Surrogate-model predictions

compound	space group	system	theory	remark	result
cubic diamond (C)	-	Li<sub>i</sub>–S<sub>C</sub> pair	ML-predicted HSE06	shallow levels aren't counted	transition level above valence band (+3/+2) 0.65 eV
bixbyite Y<sub>2</sub>O<sub>3</sub>	-	O<sub>i</sub>–Be<sub>i</sub> pair	ML-predicted HSE06	shallow levels aren't counted	transition level above valence band (0/-2) 5.02 eV
4H-SiC	-	Co<sub>i</sub>–O<sub>C</sub> pair	ML-estimated HSE06	shallow levels aren't counted	transition level above valence band (+2/+1) 1.04 eV
wurtzite GaN	P63mc	Mn on Ga's site next to Na on Ga's site	ML-estimated HSE06	shallow levels aren't counted	transition level above valence band (-2/-3) 2.95 eV
BN	F-43m	Al on B's site next to Zr on B's site	ML-estimated HSE06	shallow levels aren't counted	transition level above valence band (+1/0) 4.47 eV
wurtzite AlN	P6<sub>3</sub>mc, No. 186	Si<sub>Al</sub>–As<sub>N</sub> pair	surrogate HSE06	shallow levels aren't counted	transition level above valence band (+1/-1) 5.07 eV
alpha-Al<sub>2</sub>O<sub>3</sub>	-	Fe<sub>Al</sub>–Ca<sub>Al</sub> pair	estimated HSE06	shallow levels aren't counted	transition level above valence band (0/-1) 1.76 eV
zincblende GaAs	-	V<sub>As</sub>–Ca<sub>Ga</sub> pair	surrogate HSE06	shallow levels aren't counted	transition level above valence band (0/-2) 1.07 eV
alpha-quartz SiO<sub>2</sub>	P3<sub>2</sub>21, No. 154	Mg<sub>Si</sub>–Li<sub>Si</sub> pair	ML-predicted HSE06	shallow levels aren't counted	transition level above valence band (-3/-4) 5.01 eV
β-Ga<sub>2</sub>O<sub>3</sub>	C2/m, No. 12	Si<sub>Ga</sub>–I<sub>O</sub> pair	ML-estimated HSE06	shallow levels aren't counted	transition level above valence band (+3/+2) 0.28 eV
cubic MgO	Fm-3m, No. 225	Nb<sub>Mg</sub>–Ge<sub>Mg</sub> pair	ML-estimated HSE06	shallow levels aren't counted	transition level above valence band (-2/-3) 6.54 eV
CuAu-type InGaAs<sub>2</sub>	-	In<sub>Ga</sub>–F<sub>As</sub> pair, compositionally ordered alloy	ML-estimated HSE06	shallow levels aren't counted	transition level above valence band (+2/0) 0.35 eV